# ML estimates for real and hypothetical materials

ML-r²SCAN+U run on BaCsFe3O6 in P21 finished: predicted band gap = 3.1 eV